These calculated values have been blurred a little, so none is exact.

Based on approximate HSE06, the metastable (+5/+4) CTL above the VBM for substitutional C on the O site next to a Ga self-interstitial in beta-Ga₂O₃ (C2/m) is estimated at 1.57 eV.
In the case of interstitial F in zinc-blende SiGe (F4̄3m, chemically ordered alloy) (remark: F_i(+1) can rearrange into a lower defect; F_i can rearrange into a lower defect), the metastable (+1/0) CTL above the VBM from approximate HSE06 is about 0.82 eV.
This section concerns Be in place of Al or Ga at the interface of AlAs on GaAs(001) (1.56×10¹⁴ per cm²), whose segregation energy from bulk AlAs in approximate r2SCAN is about -0.31 eV.
Result for substitutional C on the O site next to substitutional C on the O site in m-HfO₂ (remark: C_O–C_O(+8) may not be converged; the host may rearrange around C_O–C_O(+8); a level of C_O–C_O may be missing), approximate HSE06 level, metastable (+8/+7) CTL below the CBM: about 4.8 eV.
When P_Si at the a-Ti₀.₅₀(Si,Ge)0.50/Si₀.₅Ge₀.₅ interface (wide sample 10, layer 3, site 1, nearest neighbors: 1 Ge, 3 Si) is treated with approximate r2SCAN (VASP, unrelaxed), the segregation energy E_seg from the bulk is -0.62 eV.
The approximate r2SCAN max. ETS over solute jumps for migration of the Al_Ca–V_Ca pair in fluorite-type CaF₂ (1- charge state) is about 1.47 eV.
The approximate r2SCAN (Ansatz, on a learned potential's structure, coarse mesh, cutoff ev: 650) result for the segregation energy per defect of a (213̄0) ruthenium grain boundary (form 2) containing an interstitial carbon impurity at position 1 is -1.4 eV.
With the approximate r2SCAN functional, the E(d = 4.61 Å) − E(nearest pair) for q = -1 (lowest found) for substitutional F on the S site next to substitutional Ti on the Mo site in molybdenite (MoS₂) (P6₃/mmc) works out to about 1.36 eV.
Note on substitutional Si on the B site next to a N vacancy in hexagonal BN (remark: Si_B–v_N(0) has rearranged away from the named sites): E_bind (isolated defects minus complex) for neutral pair from neutral constituents with approximate HSE06 is about 3.97 eV.
For a crystalline Mo₃AlN₄/a-HfO₂ stack, with 2 O/nm² at the interface (remark: a learned potential made the glass), we find the approximate r2SCAN work of separation with slabs frozen at the interface geometry to be about 3.63 J/m^2.
For reference, the approximate HSE06 segregation energy from bulk GaN for Cl as an interstitial at the interface of Al0.25Ga0.75N on GaN(0001) (2.85×10¹⁴ per cm²) (remark: a nearly equal site gives another shift) is -0.1 eV.
The short answer is that the approximate HSE06 E_bind (isolated defects minus complex) for neutral pair from neutral constituents for substitutional Hf on the In site next to substitutional Sn on the In site in Ga1 In1 O4 Zn1 (P2/m, chemically ordered alloy) is -0.20 eV.
Result for Hf on Ga's site next to Li on Ga's site in β-Ga2O3 (C2/m), approximate HSE06 level, E_bind (isolated defects minus complex) for neutral pair from neutral constituents: about 3.65 eV.
The (+2/0) CTL above the VBM obtained with approximate r2SCAN for interstitial H next to interstitial H in zinc-blende InP (F4̄3m) is 0.49 eV.
As for Ge substituting for Ga or In at the In₀.₅Ga₀.₅As/InP(001) interface (1.43×10¹⁴ atoms/cm²), the segregation energy from bulk InP with approximate HSE06 comes out at about -0.18 eV.
For the binding energy between a solute atom and a vacancy (positive if favourable) of migration of the Co_Cu–V_Cu pair in fcc Cu, approximate r2SCAN yields about 0.01 eV.
